# Machine-learning estimates (not calculations)

formula; space group; case; method; remark; result
Ca3ReO6; C2/m; -; ML-r2SCAN meta-GGA; -; electron effective mass 2.13 m_e
interface between Ru(0001) and β-NaFeO2-structured LiGaO2(100); -; -; ML-r2SCAN+rVV10; this method failed a lab check; interface separation energy 2.20 J m-2
a-B0.49H0.29As0.15N0.07 (1.848 g/cc); -; -; ML-r2SCAN+rVV10; a learned potential made the glass; ΔEf -0.04 eV per atom
CaZnP2O7; Pnma; -; ML-r2SCAN+U; -; predicted bandgap energy 5.15 eV
interface between Ag(111) and SiO2(0001) (quartz type); -; -; ML-r2SCAN+rVV10 with HSE06 band edges; -; ΦBn 2.22 eV
Ni2Pb2N (0001); P-3m1; -; ML-r2SCAN meta-GGA; -; E_vac − EF 3.96 eV
HfC on β-Ga2O3(001); -; -; ML-r2SCAN with HSE06 band edges; this method failed a lab check; ΦBn -0.13 eV
Si2Se5; I4/m; Si–Se antisite pair, charge: 0; ML-r2SCAN+rVV10; -; swap energy ΔE_swap for two nearby atoms 3.59 eV
ZrPt5; Cmmm; -; ML-r2SCAN meta-GGA; -; shear modulus μ 87 GPa
a-Hf0.57W0.35La0.08Ox; -; -; ML-r2SCAN+rVV10; a learned potential made the glass; Young's modulus of elasticity 81 GPa
Ti4Ru3Ga (111); P4/mmm; -; ML-r2SCAN meta-GGA; -; *CO adsorption energy ΔE from r2SCAN -2.57 eV
Nd2CdGe2; P4/mbm; -; ML-r2SCAN meta-GGA; -; formation energy -0.82 eV per atom